amorphous Si56Zr29Ge11Al4 oxide
functional: ML-r2SCAN
remark: a learned potential made the glass
static relative permittivity ε_r: 7.28

non-crystalline 48.2SnO2-33.8ZnO-15.4GeO2-2.6In2O3 (mol%)
functional: ML-r2SCAN
remark: a learned potential made the glass
static relative permittivity ε_r: 13.8

non-crystalline Si0.98Hf0.02O1.634N0.244
functional: ML-r2SCAN
remark: a learned potential made the glass
static relative permittivity ε_r: 4.48

amorphous Ge49As22S29
functional: ML-r2SCAN
remark: a learned potential made the glass
static relative permittivity ε_r: 19.8

non-crystalline Si0.86Al0.14O0.847N0.722
functional: ML-r2SCAN
remark: a learned potential made the glass
static relative permittivity ε_r: 6.55

amorphous Al52Si40Ca8 oxynitride with 17% N
functional: ML-r2SCAN
remark: a learned potential made the glass
static relative permittivity ε_r: 7.6

non-crystalline 60.1SrO-25.9In2O3-14B2O3 (mol%)
functional: ML-r2SCAN
remark: a learned potential made the glass
static relative permittivity ε_r: 12.7

non-crystalline Hf0.62Mg0.17Zr0.15Si0.06O0.993N0.558
functional: ML-r2SCAN
remark: a learned potential made the glass
static relative permittivity ε_r: 21.5

non-crystalline 66.7SiO2-24Y2O3-9.3Al2O3 (mol%)
functional: ML-r2SCAN
remark: a learned potential made the glass
static relative permittivity ε_r: 9.2

non-crystalline 50.4In2O3-42.5HfO2-7.1Ga2O3 (mol%)
functional: ML-r2SCAN
remark: a learned potential made the glass
static relative permittivity ε_r: 16.8

amorphous Fe58Al33Ti9 oxide
functional: ML-r2SCAN
remark: a learned potential made the glass
static relative permittivity ε_r: 13.7

non-crystalline Al0.76Si0.14Hf0.1O1.023N0.398
functional: ML-r2SCAN
remark: a learned potential made the glass
static relative permittivity ε_r: 9.9

non-crystalline 43.4HfO2-42.3SiO2-12P2O5-2.3Y2O3 (mol%)
functional: ML-r2SCAN
remark: a learned potential made the glass
static relative permittivity ε_r: 7.9

amorphous Si64Al16Zr11B9 oxynitride with 24% N
functional: ML-r2SCAN
remark: a learned potential made the glass
static relative permittivity ε_r: 6.60

amorphous P78Mn22 oxynitride with 11% N
functional: ML-r2SCAN
remark: a learned potential made the glass
static relative permittivity ε_r: 7.03

non-crystalline Si0.88Ge0.12O1.479N0.347
functional: ML-r2SCAN
remark: a learned potential made the glass
static relative permittivity ε_r: 4.86

non-crystalline Ge50Sb6Se27Te17
functional: ML-r2SCAN
remark: a learned potential made the glass
static relative permittivity ε_r: 26.1

non-crystalline Sb42Ge21La24Se13
functional: ML-r2SCAN
remark: a learned potential made the glass
static relative permittivity ε_r: 29.5

non-crystalline Hf0.73P0.27O0.854N0.854
functional: ML-r2SCAN
remark: a learned potential made the glass
static relative permittivity ε_r: 19.1

amorphous C61Al21Zr18 oxynitride with 44% N
functional: ML-r2SCAN
remark: a learned potential made the glass
static relative permittivity ε_r: 11.2

non-crystalline 78.8ZrO2-17.6SiO2-3.6Al2O3 (mol%)
functional: ML-r2SCAN
remark: a learned potential made the glass
static relative permittivity ε_r: 18.4

non-crystalline 70.9Ta2O5-29.1PbO (mol%)
functional: ML-r2SCAN
remark: a learned potential made the glass
static relative permittivity ε_r: 20.1

non-crystalline W66Ga21Te13
functional: ML-r2SCAN
remark: a learned potential made the glass
static relative permittivity ε_r: 18.7

non-crystalline Ge47As24Se29
functional: ML-r2SCAN
remark: a learned potential made the glass
static relative permittivity ε_r: 20.3

non-crystalline 58.1TiO2-18.7Ta2O5-10.3Nb2O5-12.9ZrO2 (mol%)
functional: ML-r2SCAN
remark: a learned potential made the glass
static relative permittivity ε_r: 24.6

non-crystalline 72.7HfO2-21.2La2O3-6.1ZrO2 (mol%)
functional: ML-r2SCAN
remark: a learned potential made the glass
static relative permittivity ε_r: 21.6

non-crystalline 75WO3-25SiO2 (mol%)
functional: ML-r2SCAN
remark: a learned potential made the glass
static relative permittivity ε_r: 8.8

amorphous Al51Bi31Zr18 oxynitride with 8% N
functional: ML-r2SCAN
remark: a learned potential made the glass
static relative permittivity ε_r: 17.0

non-crystalline Hf0.43Al0.38Y0.19O0.736N0.653
functional: ML-r2SCAN
remark: a learned potential made the glass
static relative permittivity ε_r: 17.9

non-crystalline Al23Se40Te37
functional: ML-r2SCAN
remark: a learned potential made the glass
static relative permittivity ε_r: 16.9

non-crystalline 54.3HfO2-23.4GeO2-16BaO-6.4La2O3 (mol%)
functional: ML-r2SCAN
remark: a learned potential made the glass
static relative permittivity ε_r: 15.4

non-crystalline 61.9Al2O3-21.9B2O3-6.7Na2O-9.5GeO2 (mol%)
functional: ML-r2SCAN
remark: a learned potential made the glass
static relative permittivity ε_r: 7.19